Estimates for ideal, clean interfaces

estimated r2SCAN+rVV10 predicts that I-43d Sc4C3(110) on P-3m1 Ba3MgNb2O9(11-20) has an interfacial work of separation of 1.99 J/m2. estimated r2SCAN+rVV10 gives delafossite PtCoO₂(011̄2) covered by CsCl-type ThTe(111) an interfacial work of separation of 3.27 J/m2. estimated r2SCAN+rVV10 predicts that cubic BeS(110) covered by rhombohedral SrZrN₂(101̄4) has an interfacial work of separation of 1.03 J/m2. estimated r2SCAN+rVV10 predicts that cubic ZrO₂(110) covered by orthorhombic PtGeSe(010) has an interfacial work of separation of 0.53 J/m2. estimated r2SCAN+rVV10 gives orthorhombic BaPbO₃(100) covered by cubic V₃Sb(110) (remark: this method failed a lab check: work of separation) an interfacial work of separation of 5.28 J/m2. estimated r2SCAN+rVV10 predicts that Fm-3m CoSi2(110) on I-4 Cu2ZnSnS4(100) (remark: this method failed a lab check: work of separation) has an interfacial work of separation of 1.67 J/m2. estimated r2SCAN+rVV10 gives the Cu₃Au(111)/TiAl-terminated Ti₃AlC(001) interface (remark: this method has passed no lab check, and failed one on pairs that react) an interfacial work of separation of 2.98 J/m2. estimated r2SCAN+rVV10 gives orthorhombic RuAs₂(010) covered by tetragonal Sn(110) (remark: this method failed a lab check: work of separation) an interfacial work of separation of 1.42 J/m2. estimated r2SCAN+rVV10 predicts that Be(0001) on RuB2(210) (ruthenium diboride structure) (remark: this method has passed no lab check, and failed one on pairs that react) has an interfacial work of separation of 3.45 J/m2. estimated r2SCAN+rVV10 gives Fm-3m PrH2(110) on Pnma MoO3(100) (remark: this method failed a lab check: work of separation) an interfacial work of separation of 2.32 J/m2. estimated r2SCAN+rVV10 predicts that hexagonal Hf(0001) covered by L12 NbIr₃(111) has an interfacial work of separation of 5.45 J/m2. estimated r2SCAN+rVV10 gives orthorhombic Pt₂Ge₃(100) covered by hexagonal Ti₂GaC(0001) an interfacial work of separation of 4.38 J/m2. estimated r2SCAN+rVV10 predicts that Fm-3m Rb2Se(110) on P31c Si3N4(10-10) has an interfacial work of separation of 1.93 J/m2. estimated r2SCAN+rVV10 gives Im-3m V(100) on P3121 Te(10-10) (remark: this method failed a lab check: work of separation) an interfacial work of separation of 3.06 J/m2. estimated r2SCAN+rVV10 predicts that oP₁₀-CrB₄(101) covered by hexagonal Zr₅Al₃C(101̄0) has an interfacial work of separation of 3.52 J/m2. estimated r2SCAN+rVV10 gives InSe(0001) (P6₃/mmc) covered by hexagonal TaSi₂(0001) (remark: this method failed a lab check: work of separation) an interfacial work of separation of 0.68 J/m2. estimated r2SCAN+rVV10 gives P63/mmc Mg(10-10) on Pm-3m TmIn3(100) an interfacial work of separation of 1.59 J/m2. estimated r2SCAN+rVV10 gives hexagonal ScB₂(101̄1) covered by CsCl-type PrHg(111) an interfacial work of separation of 2.15 J/m2. estimated r2SCAN+rVV10 predicts that fcc Cu(111) covered by β-WP₂(111) has an interfacial work of separation of 2.61 J/m2. estimated r2SCAN+rVV10 predicts that cubic BP(110) covered by cubic TmAu(100) (remark: this method failed a lab check: work of separation) has an interfacial work of separation of 2.85 J/m2. estimated r2SCAN+rVV10 gives tetragonal CuAu(001) covered by monoclinic Co₂Al₉(001) an interfacial work of separation of 3.42 J/m2. estimated r2SCAN+rVV10 predicts that orthorhombic Ag₂BaSnS₄(001) covered by tetragonal MnF₂(100) has an interfacial work of separation of 0.47 J/m2. estimated r2SCAN+rVV10 gives cubic BaO(100) covered by kesterite Cu₂ZnGeTe₄(001) an interfacial work of separation of 0.99 J/m2. estimated r2SCAN+rVV10 predicts that orthorhombic Si₂N₂O(110) covered by orthorhombic TiSi(210) (remark: this method failed a lab check: work of separation) has an interfacial work of separation of 2.01 J/m2. estimated r2SCAN+rVV10 predicts that Fm-3m Pt(110) on Pbam Ru5Si3(010) has an interfacial work of separation of 4.48 J/m2. estimated r2SCAN+rVV10 gives rhombohedral TiNb₃O₆(101̄1) covered by CsCl-type ThTe(110) (remark: this method failed a lab check: work of separation) an interfacial work of separation of 1.88 J/m2. estimated r2SCAN+rVV10 gives tetragonal Ir₃Si(001) covered by cubic Ir(110) an interfacial work of separation of 5.36 J/m2. estimated r2SCAN+rVV10 predicts that the CuAu(101)/Pd₂Si(0001) interface (remark: this method has passed no lab check, and failed one on pairs that react) has an interfacial work of separation of 2.58 J/m2. estimated r2SCAN+rVV10 gives SiC(100) (F4̄3m) covered by cubic HfO₂(111) an interfacial work of separation of 3.15 J/m2. estimated r2SCAN+rVV10 gives D022 NbGa₃(101) covered by hexagonal Tc(0001) an interfacial work of separation of 3.99 J/m2. estimated r2SCAN+rVV10 predicts that Pm-3m ScAl3(111) on P-3m1 La2O3(0001) (remark: this method failed a lab check: work of separation) has an interfacial work of separation of 1.2 J/m2. estimated r2SCAN+rVV10 predicts that cubic K₂Se(111) covered by tetragonal SrCu₂O₂(100) has an interfacial work of separation of 0.76 J/m2.